Surrogate-model predictions

ML-HSE06 run on 3C-carborundum (F-43m), diffusion of the Co_C-V_C complex, charge state +1 finished: migration barrier = 5.62 eV
estimated r²SCAN run on tetragonal tin(II) oxide (P4/nmm), Ti diffusing interstitially, charge state +2 finished: migration barrier = 1.04 eV
ML-HSE06 run on 2H-molybdenum(IV) sulfide, P–Re defect pair (P_Mo–Re_Mo) finished: binding energy (P_Mo′ + Re_Mo^• → (P_Mo–Re_Mo)^×, energy cost of separating the pair) = 0.38 eV
ML-predicted HSE06 run on HfZrO4 (Pc), F on O's site next to interstitial Cr, an ordered alloy finished: binding energy (F_O′ + Cr_i′′ → (F_O–Cr_i)′′′, energy cost of separating the pair) = 0.63 eV
ML-HSE06 run on beta-trisilicon tetranitride, In–Zr defect pair (In_Si–Zr_Si) finished: binding energy (In_Si′ + Zr_Si′ → (In_Si–Zr_Si)′′, energy cost of separating the pair) = -0.54 eV
ML-predicted HSE06 run on hexagonal lanthanum(III) oxide, Si–Ti defect pair (Si_La–Ti_La) (remark: shallow levels aren't counted) finished: (0/-2) defect level above the top of the valence band = 4.71 eV
surrogate HSE06 run on quartz (silicon(IV) oxide) (P3221), Be–K defect pair (Be_i–K_i) finished: binding energy (Be_i^× + K_i^• → (Be_i–K_i)^•, energy cost of separating the pair) = 0.91 eV
ML-predicted r²SCAN run on Si (Fd-3m), Cu migration by the interstitial mechanism, diamond-cubic, charge +2 finished: migration barrier = 0.28 eV